## monoclinic NaCrZrS4 (space group P2/m, No. 10)
ML-HSE results
predicted band gap: 1.85 eV